To the reader: each result here is what a machine-learned model estimates the named functional would give, not a calculation or measurement. Some random noise has been added.

The ML-HSE06 functional places the binding energy (cost of moving the two defects far apart, all species neutral) for an extra Hf atom between lattice sites immediately neighbouring the Zr_i defect in CeO2 (Fm-3m) at 0.11 eV.
This section concerns the Cd(0001)/B-ended aluminium diboride-type ScB2(11-21) junction incorporating a sheet density of 1.3e15 S atoms per cm² (remark: this method has passed no lab check, and failed one on pairs that react), whose relaxed work of separation (cost per unit area of detaching the film, with the impurity on the more favourable face) in ML-r2SCAN+rVV10 is 0.77 J/m².
Density functional theory with ML-r2SCAN puts the relaxed work of separation (cost per unit area of detaching the film, with the impurity on the more favourable face) for an interface holding 13.6 atoms/nm² of H between V(110) and rhombohedral perovskite-type LaAlO3(11-20) (remark: not checked against measurements) at 1.2 J/m2.
Density functional theory with ML-r2SCAN+rVV10 puts the relaxed separation energy per unit area for the Bi(0001)/V-ended 211 MAX-type V2AlC(0001) boundary decorated with 12.2 atoms of Cr per square nanometre (remark: this method has passed no lab check, and failed one on pairs that react) at 2.54 J/m2.
Estimated segregation energy (energy change on moving the dopant from inside the semiconductor to its most stable interface site) for the Zr5Ge3/SiGe(001) heterointerface hosting interstitial Al (remark: an idealized interface) (ML-r2SCAN): -3.1 eV.
For W(110) deposited over N impurities at 1.3e15 cm⁻² on tetragonal zirconia-type ZrO2(101) (remark: this method failed a lab check: a work of adhesion's change between two substrates), ML-r2SCAN+rVV10 gives the work of adhesion (energy per area to part the interface into relaxed surfaces, leaving the impurity where the energy is lower) as about 1.33 J/m2.
According to ML-r2SCAN, the interfacial segregation energy for the Sb_Si substitutional defect placed at the AuAl2 (fluorite type)-on-Si(001) interface (remark: an idealized interface) equals about -1.56 eV.
[ML-HSE06] The pair binding strength (energy by which the neutral pair lies below its separate neutral constituents) for the nearest-neighbour configuration of substitutional O and substitutional Bi in germanium is 1.6 eV.
Using ML-r2SCAN, we find that the work of separation after relaxation for rutile-type RuO2(100) coated with Pt(001), with Cl at 13.2 atoms per nm² at the boundary (remark: not checked against measurements) is about 1.1 J/m2.
With ML-HSE06, the pair binding energy for Nb at an interstitial site and an extra Li atom between lattice sites side by side in silicon (remark: all defects neutral) is about 0.96 eV.
For the binding energy (neutral pair relative to its separate neutral parts, positive if bound) of one Pd atom in an interstitial position in the first coordination shell of an extra W atom between lattice sites in silicon, ML-HSE06 yields about 0.4 eV.
If you need the relaxed work of separation (cost per unit area of detaching the film, with the impurity on the more favourable face) for an interface holding 8.6 atoms/nm² of H between Na(110) and polar orthorhombic hafnia-type ZrO2(210) (remark: this method failed a lab check: a work of adhesion's change between two substrates), ML-r2SCAN+rVV10 gives 1.2 J/m2.
As for Mn at a site normally held by Ge directly beside the Ta-on-Ge substitution in Ge (Fd-3m), the defect binding energy (pair and separate parts all uncharged, positive means bound) with ML-HSE06 comes out at about 2.23 eV.
Evaluating the segregation energy for a single Ge atom replacing Si placed at the Cu3Se2 (relaxed from COD 9009856)-on-Si(001) interface (remark: an idealized interface) with ML-r2SCAN gives about 0.04 eV.
Note on the nearest-neighbour pair of an empty O lattice site and a single W interstitial in bixbyite Sc2O3: pair stabilization energy (energy saved by combining two neutral defects into a neutral complex) with ML-HSE06 is 1.08 eV.
We report the ML-r2SCAN bulk-to-interface transfer energy (dopant energy at the best interface site minus that in the semiconductor) for the N_Si substitutional defect located at the Si(111)/TiPt3 boundary (remark: an idealized interface) as -1.5 eV.
Going by ML-HSE06, the binding energy (separated minus paired, all defects neutral) for an interstitial Cl atom and Re occupying one Cu site side by side in cuprite Cu2O should be 2.39 eV.
